| Compound | Method | Remark | n(633 nm) |
|---|---|---|---|
| amorphous (SiO2)0.626(B2O3)0.227(WO3)0.147 | ML-r²SCAN with HSE06's shift | a learned potential made the glass; this method failed a lab check | 1.544 |
| amorphous (MgO)0.42(SiO2)0.38(WO3)0.2 | ML-r²SCAN with HSE06's shift | a learned potential made the glass; this method failed a lab check | 1.689 |